HoRhGe$_{3}$ (Cmmm, no. 65) by ML-r2SCAN => electrical resistivity at 300 K 45.3 uOhm cm
YTaIr (Imma, no. 74) by ML-PBEsol => electrical resistivity at 300 K 35.3 uOhm cm
ZrPt$_{2}$C$_{3}$ (P-3m1, no. 164) by ML-r2SCAN => electrical resistivity at 300 K 36.7 uOhm cm
MgPtTe (P213) by ML-PBEsol+SOC => electrical resistivity at 300 K 49 uOhm cm